A machine-learned model estimated all of the following values to approximate the stated functional; they are not calculations or measurements. Some random noise has been added.

With estimated HSE06, the complex binding energy (isolated defects minus complex) for neutral defects for Cl on Si's site next to La on Si's site in diamond cubic Si (Fd-3m) is about 3.7 eV.
With exchange and correlation described by estimated HSE06, the pairing energy (neutral pair from neutral constituents, energy cost of separating the pair) for Sn on Ge's site next to interstitial C in zinc-blende SiGe (F-43m, an ordered alloy) is 0.5 eV.
What does estimated HSE06 give for the pairing energy for neutral defects (positive if bound) of a Pt_i-Sr_Si pair in zinc blende Si0.5Ge0.5 (ordered alloy phase)? 2.30 eV.
Next is a vacancy with one Ge and one Te on neighbouring lattice sites in diamond cubic Si (Fd-3m, no. 227), where estimated HSE06 puts the total neutral-cluster binding energy at about 3.37 eV.
Modelling the Bi$_{\mathrm{Si}}$-Y$_{\mathrm{Ge}}$ associate in zincblende Si$_{0.5}$Ge$_{0.5}$ (ordered mixed crystal) with estimated HSE06, one finds that the binding energy (positive if they attract) (between neutral defects) is 2.1 eV.
For the Nb-Sn pair (Nb_Si–Sn_Si) in zincblende SiGe (F-43m, an ordered alloy), the binding energy (positive if they attract) (between neutral defects) expected from estimated HSE06 is about 0.46 eV.
Within the estimated HSE06 approximation, the binding energy of the complex for neutral pair from neutral constituents (positive = bound) for the Al_Si–V_Si pair in zinc blende Si0.5Ge0.5 (ordered alloy) takes the value 0.8 eV.
The table lists the estimated HSE06 pairing energy for neutral defects (energy cost of separating the pair) for a defect pair of silicon-site rhenium and silicon-site beryllium in zinc-blende Si₀.₅Ge₀.₅ (ordered mixed crystal) as about 0.7 eV.
Within estimated HSE06, the overall cluster binding energy (all species neutral, positive when more stable than the fully separated parts) for the vacancy-centred Te2Ga2V cluster in diamond cubic elemental silicon comes to 8.7 eV.
If you need the trapping energy (energy released when the neutral cluster binds one more neutral interstitial) for the W interstitial attached to the InV cluster in diamond cubic Si (Fd-3m), estimated HSE06 gives 2.16 eV.
When Ag replacing Ge neighboring Sr replacing Si in zinc-blende SiGe (alloy with ordered site occupancy) is treated with estimated HSE06, the complex binding energy (positive = bound) for neutral defects is 2.0 eV.
Turning to diamond cubic Si containing one Co atom in an interstitial position attached to the vacancy-dopant cluster C3V, the estimated HSE06 sequential binding energy (energy with which the preformed neutral cluster holds one further neutral interstitial) amounts to about 2.4 eV.
We report the estimated HSE06 complex binding energy (neutral defects, positive if bound) for Y(Ge)–O(Ge) in diamond-cubic germanium as 3.5 eV.
The Eb for neutral defects (energy cost of separating the pair) obtained with estimated HSE06 for a complex of As on a lattice site and the Au interstitial in Ge (germanium) is 0.39 eV.
